ML estimates for real and hypothetical materials.

Ba3 Bi1 N1 (P1) was studied in ML-r²SCAN, where its polaron mass for electrons equals 0.58 m₀.

Within ML-r2SCAN+rVV10, Ag2 Bi2 Ca2 Pd1 Te4 (P6_3mc) is found to have a Young's modulus of 40.8 GPa.